Surrogate-model predictions for real and hypothetical materials (not first-principles results)

[ML-r2SCAN] Si16H20N2O2 (P1): band gap E_g neglecting spin-orbit coupling (r2SCAN) = 2.5 eV
[ML-r2SCAN+rVV10] Cmcm TiSi2(010) on R32 Ni3Se2(10-11): Φ(film) − Φ(substrate) = -0.9 eV
[ML-r2SCAN] Mn2Au5Ge (R3m), neutral Mn vacancy: vacancy-induced Δμ_tot = 3.53 μ_B
[ML-r2SCAN+rVV10] Ba2RhSe (P4/mmm): colour parameter L* = 67
[ML-r2SCAN] MgGa4B6O16 (Cm): cell volume per atom = 9.2 A^3/atom
[ML-r2SCAN+rVV10 with HSE06 band edges] RbSb2 (C2/m), Sb-site O, in the growth environment that most promotes this defect (remark: further charges may be stable): ΔE_f(q = +1) with the Fermi energy at the VBM = 1.7 eV
[ML-r2SCAN+U] Ti22V2O49 (Pmm2), neutral O vacancy: vacancy-induced Δμ_tot = 1.69 μ_B
[ML-r2SCAN + spin-orbit coupling] BaGe2Te3 (Pmc21): valence-band spin-splitting energy = 58.5 meV
[ML-r2SCAN] Ba2Zn2As2O (P63/mmc): hole polaron effective mass = 0.4 m_e
[ML-r2SCAN+rVV10] Al2TeO2 (I41md): elastic constant C11 = 151 GPa
[ML-r2SCAN] Hf3Ti7Pt3Bi3 (P-62m): intensity reflection coefficient at 633 nm = 54 %
[ML-r2SCAN+rVV10] Sr2ScCl7 (P21/c): energy difference between the first and second conduction bands = 0.0 eV
[ML-r2SCAN+U] SrCeMnTaO6 (P21): elastic modulus (E) = 171 GPa
[ML-r2SCAN] Ca2In9Ni3Ag4Pd4 (P3m1): binding energy per atom relative to free atoms (SOC included) = 3.4 eV per atom
[ML-r2SCAN] Au4ZnLa5 (P4/mmm): absorptive part of the interband relative permittivity at 1.25 eV = 23
[ML-r2SCAN+rVV10] Pd2Sn3Bi2 (Pnnm): imaginary relative permittivity (2nk) at 633 nm = 28